# Properties predicted by machine learning for real and hypothetical materials (not first-principles results)

When a (001) slab of Ba5FN3 (space group I4/mcm) (from the bulk band edges) is calculated with ML-HSE, the ionization potential (IP) is 2.02 eV.
When a (010) slab of CsKMo3O10 (space group P-1) (from the bulk band edges) is calculated with ML-HSE, the ionization potential (IP) is 7.14 eV.
When a (110) slab of S3Si2Te (space group P222_1) (from the bulk band edges) is calculated with ML-r2SCAN+rVV10, the ionization potential (IP) is 6.37 eV.
When a (001) slab of O7TiY2 (space group P2_1/m) (from the bulk band edges) is calculated with ML-HSE, the ionization potential (IP) is 7.62 eV.
We ran ML-HSE on a (011) slab of LuMn2O7Pd (space group P-1) (from the bulk band edges) and found that its ionization potential (IP) is 7.11 eV.
When a (21-31) slab of Cr2Fe3O24P6Te (space group R3) (from the bulk band edges) is calculated with ML-r2SCAN+U, the ionization potential (IP) is 6.86 eV.
We ran ML-r2SCAN+rVV10 on the (001) surface of ZnC4N6 (space group Pnma) (from the bulk band edges) and found that its ionization potential (IP) is 7.42 eV.
We ran ML-HSE on a (111) slab of F6Fr2Si (space group Fm-3m) (from the bulk band edges) and found that its ionization potential (IP) is 8.88 eV.
When a (110) slab of Cs2K5Li10O10Rb3 (space group P-1) (from the bulk band edges) is calculated with ML-HSE, the ionization potential (IP) is 2.81 eV.
When a (001) slab of BaCr2S5Sn (space group C2/m) (from the bulk band edges) is calculated with ML-r²SCAN, the ionization potential (IP) is 3.83 eV.
When the (001) surface of Ra2La2O5 (space group C2/m) (from the bulk band edges) is calculated with ML-r²SCAN, the ionization potential (IP) is 3.04 eV.
When the (001) surface of Li2MnZrO4 (space group I-4m2) (from the bulk band edges) is calculated with ML-HSE, the ionization potential (IP) is 4.19 eV.
We ran ML-r2SCAN+rVV10 on a (01-1) slab of C7H8AgN5O3 (space group P-1) (from the bulk band edges) and found that its ionization potential (IP) is 5.66 eV.
We ran ML-HSE on the (001) surface of Ca2AlGeP (space group P21/m) (from the bulk band edges) and found that its ionization potential (IP) is 2.40 eV.
We ran ML-r2SCAN+rVV10 on a (100) slab of AsIn3Te6 (space group P-1) (from the bulk band edges) and found that its ionization potential (IP) is 5.21 eV.
When the (0001) surface of KCdZn2(BO3)2F (space group P-31c) (from the bulk band edges) is calculated with ML-r²SCAN, the ionization potential (IP) is 5.40 eV.